1. amorphous Ge40In13Se47: ML-r²SCAN+rVV10 (remark: a learned potential made the glass) energy of formation ΔEf -0.20 eV/atom
2. amorphous B58Ta15Y20Zr7: ML-r²SCAN (remark: a learned potential made the glass) energy of formation ΔEf -0.33 eV/atom
3. gallium-phosphorus-tellurium glass (41 at.% Ga, 10 at.% P and 49 at.% Te): ML-r²SCAN+rVV10 (remark: a learned potential made the glass) energy of formation ΔEf -0.26 eV/atom
4. amorphous Zn64W24Al12 oxide: ML-r²SCAN+rVV10 (remark: a learned potential made the glass) energy of formation ΔEf -2.02 eV/atom
5. calcium-magnesium-silicon glass (38 at.% Ca, 29 at.% Mg and 33 at.% Si): ML-r²SCAN (remark: a learned potential made the glass) energy of formation ΔEf -0.25 eV/atom
6. zirconium-copper-carbon glass (73 at.% Zr, 16 at.% Cu and 11 at.% C): ML-r²SCAN (remark: a learned potential made the glass) energy of formation ΔEf -0.11 eV/atom
7. yttrium-aluminum-nitrogen glass (81 at.% Y, 16 at.% Al and 3 at.% N): ML-r²SCAN (remark: a learned potential made the glass) energy of formation ΔEf -0.13 eV/atom
8. Si17.5La14.7Ti3.6O64.2 glass: ML-r²SCAN+rVV10 (remark: a learned potential made the glass) energy of formation ΔEf -3.38 eV/atom
9. nickel-silicon-nitrogen-hydrogen glass (19 at.% Ni, 58 at.% Si, 15 at.% N and 8 at.% H, mass density 2.580 g cm⁻³): ML-r²SCAN+rVV10 (remark: a learned potential made the glass) energy of formation ΔEf -0.18 eV/atom
10. Al24.8B8.7Na5Ti2.9O58.6 glass: ML-r²SCAN+rVV10 (remark: a learned potential made the glass) energy of formation ΔEf -3.00 eV/atom
11. La18.1Hf15.2Sc3.7O63 glass: ML-r²SCAN+rVV10 (remark: a learned potential made the glass) energy of formation ΔEf -3.76 eV/atom
12. amorphous Au43Hf32Mg25 oxide: ML-r²SCAN+rVV10 (remark: a learned potential made the glass) energy of formation ΔEf -2.45 eV/atom
13. cobalt-molybdenum-niobium-nickel glass (41 at.% Co, 24 at.% Mo, 21 at.% Nb and 14 at.% Ni): ML-r²SCAN (remark: a learned potential made the glass) energy of formation ΔEf 0.13 eV/atom
14. silver-germanium-tellurium glass (24 at.% Ag, 9 at.% Ge and 67 at.% Te): ML-r²SCAN+rVV10 (remark: a learned potential made the glass) energy of formation ΔEf 0.05 eV/atom
15. amorphous Ge21Te72S7: ML-r²SCAN+rVV10 (remark: a learned potential made the glass) energy of formation ΔEf 0.04 eV/atom
16. amorphous Si45N55 at 2.725 g/cm³: ML-r²SCAN+rVV10 (remark: a learned potential made the glass) energy of formation ΔEf -0.97 eV/atom
17. amorphous Sb63P5S27Te5: ML-r²SCAN+rVV10 (remark: a learned potential made the glass) energy of formation ΔEf -0.01 eV/atom
18. amorphous Hf54Nb41Al5 oxide: ML-r²SCAN+rVV10 (remark: a learned potential made the glass) energy of formation ΔEf -3.32 eV/atom
19. (B0.96Y0.04)2O3 glass: ML-r²SCAN+rVV10 (remark: a learned potential made the glass) energy of formation ΔEf -2.63 eV/atom
20. Mg22.1La10.6Hf9.8O57.5 glass: ML-r²SCAN+rVV10 (remark: a learned potential made the glass) energy of formation ΔEf -3.33 eV/atom
21. Zn/Al-doped In2O3 glass (16 cation % Zn and 6 cation % Al): ML-r²SCAN+rVV10 (remark: a learned potential made the glass) energy of formation ΔEf -1.83 eV/atom
22. (ZnO)0.583(SnO2)0.226(Al2O3)0.101(In2O3)0.089 glass: ML-r²SCAN+rVV10 (remark: a learned potential made the glass) energy of formation ΔEf -1.94 eV/atom
23. amorphous Sb43Ge33Ag24: ML-r²SCAN+rVV10 (remark: a learned potential made the glass) energy of formation ΔEf 0.19 eV/atom
24. strontium-oxygen-hydrogen glass (86 at.% Sr, 5 at.% O and 9 at.% H, mass density 2.255 g cm⁻³): ML-r²SCAN+rVV10 (remark: a learned potential made the glass) energy of formation ΔEf -0.23 eV/atom